## amorphous SiO2/HfO2 with an oxide layer of 75% In and 25% Hg
ML-r²SCAN results
remark: a learned potential made the glass; this method failed a lab check; the HfO2 is largely crystalline
ΔV<sub>th</sub>: -0.423 V

## amorphous Ag57Al35Sn8 oxide
ML-r2SCAN+rVV10 results
remark: a learned potential made the glass
energy of formation: -1.81 eV atom⁻¹

## AuSn in contact with O-terminated diamond (111)
ML-r²SCAN results
γ<sub>int</sub>: -1.93 J/m2

## Mn<sub>4</sub>Fe<sub>15</sub>Co<sub>5</sub>Si<sub>12</sub> (No. 6)
ML-r²SCAN results
predicted band gap E<sub>g</sub>: 0.00 eV

## PtGa<sub>2</sub> in contact with 4H-SiC (000-1)
ML-r2SCAN with HSE06 band edges results
remark: this method failed a lab check
Schottky barrier height for electrons: 1.40 eV

## Bi<sub>2</sub>TiWO<sub>8</sub> (No. 17), neutral O-site vacancy, under oxygen-rich conditions
ML-r2SCAN+rVV10 results
E<sub>form</sub>: 4.07 eV

## As<sub>2</sub>S<sub>5</sub> (arsenic(V) sulfide) (No. 62), (100) facet
ML-r2SCAN+rVV10 results
ionization potential: 6.08 eV

## Y2Fe8Os3Be6 (R-3m)
ML-r²SCAN results
predicted band gap E<sub>g</sub>: 0.00 eV